Estimates, from a fitted model

Table. ML-estimated heat of formation [eV/atom].
Hf$_{0.06}$Zr$_{0.94}$N$_{0.56}$, -1.50
Eu2Te2O7, -2.33
SnK$_{6}$O$_{4}$, -1.48
SiTe$_{2}$H$_{4}$O$_{10}$, -1.45
Re$_{3}$GdAsP$_{4}$, -0.63
PbY$_{2}$Rb$_{4}$Br$_{12}$, -1.93
Bi$_{7}$Rb$_{9}$Br$_{30}$, -1.27
Pd$_{3}$Pr$_{2}$Se$_{9}$, -0.94